Machine-learning estimates, not calculations

crystal	space group	case	theory	remark	result
wurtzite AlN	-	complex of iron at an aluminum site and interstitial sodium	ML-HSE06	shallow levels aren't counted	position of the 0/-1 level above the VBM 5.53 eV
4H-SiC	-	Ga occupying one Si site paired with the Au-on-Si substitution at nearest-neighbour distance	estimated HSE06	shallow levels aren't counted	-1/-2 thermodynamic level (from VBM) 1.28 eV
HfO2	Pca21	Se on the O site next to a N_i interstitial	ML-HSE06	shallow levels aren't counted	transition level above valence band (+5/+4) 0.98 eV
InGaZnO4	P2/m	Fe atom occupying a Ga site paired with interstitial Ga, an ordered alloy	estimated HSE06	-	binding energy (positive if they attract) (Fe_Ga(0) + Ga_i(+2) → Fe_Ga–Ga_i(+2)) 1.91 eV